Estimated by a model fitted to DFT

When P-6m2 MoC(10-10) on Pnma LaYO3(001) is calculated with ML-predicted r²SCAN+rVV10 (remark: this method failed a lab check: work of separation), the W_sep is 1.74 J m-2.

We ran ML-predicted r²SCAN+rVV10 on CuZn(110) on BN(0001) (layered boron nitride structure) (remark: this method failed its lab check) and found that its W_sep is 0.37 J m-2.